Predictions of a model fitted to DFT for real and hypothetical materials

ML-r2SCAN+rVV10 with HSE06 band edges predicts that the titanium carbide (100)/single-layer α-In2Se3 (octahedral indium down) junction (remark: this method failed a lab check) has an electron Schottky barrier of -0.37 eV.
ML-r2SCAN+rVV10 predicts that the (201) surface of Ta2O5 (C2/m) has a surface energy per unit area of 0.95 J m⁻².
ML-r2SCAN, quasi-harmonic to first order predicts that rhombohedral Pt2CsSe3 (R-3m, no. 166) has a r²SCAN orientation-averaged coefficient of linear thermal expansion at 300 K of 13.3 10⁻⁶/K.
ML-r2SCAN+rVV10 predicts that P-3m1 BaMg2Sb2(0001) covered by P63/mmc dysprosium(0001) (remark: this method failed a lab check) has a work of separation W_sep of 1.58 J m⁻².